Machine-learning estimates, not calculations

- monoclinic hafnium dioxide, Hf-site C next to Hf-site Ta: ML-DFT-HSE06 binding energy (positive if they attract) (Fermi level at mid-gap) 0.54 eV
- beta-silicon nitride (space group P6₃/m, No. 176), Si-site Be next to a C interstitial defect: ML-predicted DFT-HSE06 binding energy (positive if they attract) (Be_Si(0) + C_i(+2) → Be_Si–C_i(+2)) 3.55 eV